These calculated values have been blurred a little, so none is exact

{"compound": "monoclinic HfO2", "space_group": "P21/c", "system": "La on Hf's site next to N on O's site", "method": "approximate HSE", "remark": "the host may rearrange around La_Hf–N_O(+3)", "binding energy E_b (La_Hf′ + N_O^{••••} -> (La_Hf-N_O)^{•••}, > 0 is attractive) [eV]": 1.32}